Surrogate-model predictions

Ta (Im-3m), In migration by the vacancy mechanism, bcc, on Ta's site, paired with a vacancy of Ta by surrogate r2SCAN => migration barrier 0.98 eV
ZnO, Va(O)-mediated N(O) diffusion, q=-1 by ML-estimated r2SCAN => migration barrier 2.63 eV
YOF (R3̄m), Cᵢ migration, rhombohedral, q=0 by ML-estimated r2SCAN => migration barrier 1.46 eV
AlN, Sᵢ migration, q=+2 by surrogate HSE06 => migration barrier 1.77 eV
ZnTe, Va(Zn)-mediated Cu(Zn) diffusion, q=-2 by ML-estimated r2SCAN => migration barrier 1.27 eV
MgO (Fm-3m), C migration by the interstitial mechanism, rock-salt, charge -2 by ML-predicted r2SCAN => migration barrier 2.24 eV
CaF₂ (Fm3̄m), Biᵢ migration, fluorite-type, q=-1 by estimated HSE06 => migration barrier 0.97 eV
GaP, Pdᵢ migration, q=+1 by estimated r2SCAN => migration barrier 0.37 eV
SnO (P4/nmm), Va(O)-mediated I(O) diffusion, tetragonal, q=+3 by surrogate HSE06 => migration barrier 1.83 eV
HfSiO₄ (I4₁/amd), Nᵢ migration, zircon-type, q=-1 by ML-HSE06 => migration barrier 1.42 eV
WSe2 (P63/mmc), Cr migration by the interstitial mechanism, bulk 2H, charge +1 by surrogate r2SCAN => migration barrier 0.94 eV
Ga₂O₃ (C2/m), Heᵢ migration, β-phase, q=0 by estimated HSE06 => migration barrier 0.54 eV